Estimated by a model fitted to DFT

- m-hafnia, In dopant on a Hf site next to a vanadium interstitial defect: estimated hybrid DFT (HSE06) (remark: shallow levels aren't counted) (2+/1+) defect level above the top of the valence band 2.72 eV